Task: estimate the ML-r2SCAN+rVV10 with HSE06 band edges result for a film of face-centered cubic Au(111) on monoclinic Ca3V2O8(201) (remark: this method failed a lab check).
Answer: Φ_Bn 1.71 eV

Task: estimate the ML-r2SCAN+rVV10 with HSE06 band edges result for a film of orthorhombic perovskite SrRuO3(100) on rhombohedral Ba3W2O9(11-23) (remark: this method failed a lab check).
Answer: Φ_Bn 1.64 eV

Q: What does ML-r2SCAN+rVV10 with HSE06 band edges give for a film of fcc Ni(111) on rhombohedral KDyS2(10-14) (remark: this method failed a lab check; 4f levels left out)?
A: The Φ_Bn is 0.81 eV.

Task: estimate the ML-r2SCAN+rVV10 with HSE06 band edges result for a film of monoclinic Ni3Sn4(20-1) on rhombohedral ZnPdF6(01-12) (remark: this method failed a lab check).
Answer: Φ_Bn 0.65 eV

Task: estimate the ML-r2SCAN+rVV10 with HSE06 band edges result for a film of fcc Cu(111) on monoclinic InGa3N4(010) [wurtzite (11-20)] (remark: this method failed a lab check).
Answer: Φ_Bn 0.53 eV

Task: estimate the ML-r2SCAN+rVV10 with HSE06 band edges result for a film of tetragonal Sn(110) on tetragonal BaSe3(100) (remark: this method failed a lab check).
Answer: Φ_Bn 0.77 eV

Q: What does ML-r2SCAN+rVV10 with HSE06 band edges give for a film of tetragonal TiAl(110) on olivine-type BeAl2O4(100) (remark: this method failed a lab check)?
A: The Φ_Bn is 4.29 eV.

Task: estimate the ML-r2SCAN+rVV10 with HSE06 band edges result for a film of monoclinic TaSe3(001) on orthorhombic BaAu2P4(001) (remark: this method failed a lab check).
Answer: Φ_Bn 0.50 eV

Task: estimate the ML-r2SCAN+rVV10 with HSE06 band edges result for a film of hexagonal Pt2B(0001) on chalcopyrite CaGeN2(001) (remark: this method failed a lab check).
Answer: Φ_Bn 2.62 eV

Task: estimate the ML-r2SCAN+rVV10 with HSE06 band edges result for a film of orthorhombic YGe3(001) on rhombohedral Ba2NF(0001) (remark: this method failed a lab check).
Answer: Φ_Bn 1.16 eV

Q: What does ML-r2SCAN+rVV10 with HSE06 band edges give for a film of hexagonal Zn(0001) on monoclinic As2S3(010) (remark: this method failed a lab check)?
A: The Φ_Bn is 0.78 eV.

Task: estimate the ML-r2SCAN+rVV10 with HSE06 band edges result for a film of cubic RuAl(100) on trigonal HfS2(0001) (remark: this method failed a lab check).
Answer: Φ_Bn 0.28 eV

Task: estimate the ML-r2SCAN+rVV10 with HSE06 band edges result for a film of cubic ScPt(110) on cubic RuSi(100) (remark: this method failed a lab check).
Answer: Φ_Bn 0.43 eV

Task: estimate the ML-r2SCAN+rVV10 with HSE06 band edges result for a film of fluorite-type DyH2(111) on trigonal CaMg2As2(0001) (remark: this method failed a lab check; 4f levels left out).
Answer: Φ_Bn 0.54 eV

Task: estimate the ML-r2SCAN+rVV10 with HSE06 band edges result for a film of tetragonal WSi2(101) on orthorhombic Bi2SiO5(110) (remark: this method failed a lab check).
Answer: Φ_Bn 1.03 eV

Q: What does ML-r2SCAN+rVV10 with HSE06 band edges give for Fm-3m Pt(100) on P-4m2 Ga2AsP(100) [zincblende (110)] (remark: this method failed a lab check)?
A: The Φ_Bn is 1.00 eV.

Q: What does ML-r2SCAN+rVV10 with HSE06 band edges give for a film of hexagonal Hf(10-10) on antifluorite K2Te(111) (remark: this method failed a lab check)?
A: The Φ_Bn is 0.09 eV.

Task: estimate the ML-r2SCAN+rVV10 with HSE06 band edges result for a film of hexagonal Pt2B(0001) on monoclinic Cu2GeS3(010) (remark: this method failed a lab check).
Answer: Φ_Bn 0.45 eV

Q: What does ML-r2SCAN+rVV10 with HSE06 band edges give for Fm-3m Rh2P(111) on Fd-3m Si(111) (remark: this method failed a lab check)?
A: The Φ_Bn is 0.62 eV.

Q: What does ML-r2SCAN+rVV10 with HSE06 band edges give for a film of hexagonal Pt2Si3(0001) on B1 CdO(100) (remark: this method failed a lab check)?
A: The Φ_Bn is -1.04 eV.

Q: What does ML-r2SCAN+rVV10 with HSE06 band edges give for a film of hexagonal Zr(10-10) on tetragonal Cu2WS4(001) (remark: this method failed a lab check)?
A: The Φ_Bn is 0.72 eV.

Task: estimate the ML-r2SCAN+rVV10 with HSE06 band edges result for a film of tetragonal YSi2(103) on ilmenite-type CaSnO3(0001) (remark: this method failed a lab check).
Answer: Φ_Bn 0.82 eV

Q: What does ML-r2SCAN+rVV10 with HSE06 band edges give for a film of hexagonal ZrB2(10-11) on cubic PbSe(100) (remark: this method failed a lab check)?
A: The Φ_Bn is -0.28 eV.

Q: What does ML-r2SCAN+rVV10 with HSE06 band edges give for P63/mcm Y5Si3(10-10) on P3121 GaPO4(0001) (remark: this method failed a lab check)?
A: The Φ_Bn is 1.25 eV.